Estimates, from a fitted model

Property summary for Hf0.55Nb0.45B2: ML-estimated indentation hardness, 21.1 GPa. Property summary for V1.3Co1.7: ML-estimated Young's modulus, 212 GPa. Property summary for Cs5Al2Br3Cl8: ML-estimated high-frequency permittivity, 2.65. Property summary for SrIn4O7: ML-estimated band gap, 4.2 eV. Property summary for gadolinium diboride [Fd-3m]: ML-estimated melting point, 2500 kelvins. Property summary for BaAg2Se2: ML-estimated electron affinity, 2.89 electron-volts. Property summary for Y2Cd3Fe (P4/mmm): ML-estimated volume per atom V₀, 23.1 Å³/atom. Property summary for Ho2HfTi2S9: ML-estimated elastic constant C11, 120 GPa. Property summary for OSnS: ML-estimated band gap, 2.7 eV. Property summary for NdNiC12O7I8: ML-estimated highest zone-center phonon frequency, 2189 wavenumbers. Property summary for LaGdCo10 (P6/mmm): ML-estimated lattice constant c, 5.7 Å. Property summary for Sb4Ge0.72S7Sn0.28: ML-estimated thermal conductivity, 0.435 W/(m K).